Output of a DFT surrogate for materials that may not exist

According to ML-r²SCAN+rVV10 shifted to the HSE06 gap, ordered EuCl0.5Br1.5 in P63mc has an α_dir(589 nm) of 0.0 per μm.

At the ML-r²SCAN shifted to the HSE06 gap with spin–orbit coupling level, Ag2LiAsBr6 in Fm-3m shows an α_dir(589 nm) of 0.0 per μm.

According to ML-r²SCAN+rVV10 shifted to the HSE06 gap, C8H5FN2O6 in P-1 has an α_dir(589 nm) of 0.0 per μm.

According to ML-r²SCAN+rVV10 shifted to the HSE06 gap, CsInNpBr6 in P312 has an α_dir(589 nm) of 1.6 per μm.